Learned estimates of DFT results for materials that may not exist (not calculations):

ML-r2SCAN+U on a learned potential's paths run on TiGd2O5 (C2/c), Gd vacancy (V_{Gd}) diffusion, ion charge: 3, path: the easiest finished: migration barrier = 2.17 eV
ML-r2SCAN on a learned potential's paths run on SnCu (P6_3/mmc), interstitial Cu diffusion, path: the easiest finished: migration barrier = 0.38 eV
ML-r2SCAN on a learned potential's paths run on Ge2WN4 (P6_3/mmc), interstitial Ge diffusion, ion charge: 3, path: the easiest finished: migration barrier = 0.86 eV
ML-HSE06 on a learned potential's paths run on Ca3GeSe4 (Pmm2), Ca vacancy (V_{Ca}) diffusion, ion charge: 2, path: the easiest finished: migration barrier = 1.23 eV
ML-HSE06 on a learned potential's paths run on Mn9Li6O20 (P-1), interstitial O diffusion, ion charge: 1, path: the easiest finished: migration barrier = 0.99 eV
ML-HSE06 on a learned potential's paths run on CdHg2TeSe2 (Cmc2_1), Hg vacancy (V_{Hg}) diffusion, ion charge: 2, path: the easiest finished: migration barrier = 0.81 eV
ML-r2SCAN on a learned potential's paths run on Ti2Au (P3m1), Ti migration by the vacancy mechanism, path: the easiest finished: migration barrier = 0.62 eV
ML-HSE06 on a learned potential's paths run on Hf5Nb2O12 (C2/m), Hf migration by the vacancy mechanism, charge: 3, path: the easiest finished: migration barrier = 2.93 eV